# Predictions of a model fitted to DFT for materials that may not exist

* Zn3TeSe2 (Amm2), at 300 K: ML-r2SCAN+rVV10 lattice thermal conductivity 11.4 W/(m K)
* ScAlF6 (No. 148), calculated at 300 K: ML-r2SCAN meta-GGA lattice thermal conductivity 5.9 W/(m K)
* LaGaOSe2 (No. 29), calculated at 300 K: ML-r2SCAN meta-GGA lattice thermal conductivity 3.8 W/(m K)
* POI3 (No. 12), calculated at 300 K: ML-r2SCAN+rVV10 lattice thermal conductivity 0.66 W/(m K)
* MgSeO4 (Pnma), at 300 K: ML-r2SCAN+U lattice thermal conductivity 3.18 W/(m K)
* AuRbF6 (No. 2), calculated at 300 K: ML-r2SCAN+rVV10 lattice thermal conductivity 0.87 W/(m K)
* ZnMn3Te4 (No. 115), calculated at 300 K: ML-r2SCAN+rVV10 lattice thermal conductivity 7.8 W/(m K)
* ZnAl2SeO6 (No. 15), calculated at 300 K: ML-r2SCAN meta-GGA lattice thermal conductivity 6.3 W/(m K)
* Mg4ZnSe5 (P3m1), at 300 K: ML-r2SCAN+rVV10 lattice thermal conductivity 12.0 W/(m K)
* SrMn2F6 (No. 7), calculated at 300 K: ML-r2SCAN+U lattice thermal conductivity 1.56 W/(m K)
* RbHfZrSb3O12 (No. 15), calculated at 300 K: ML-r2SCAN meta-GGA lattice thermal conductivity 2.87 W/(m K)
* Cs3K2B7Sb4Se11O12 (No. 161), calculated at 300 K: ML-r2SCAN meta-GGA lattice thermal conductivity 0.42 W/(m K)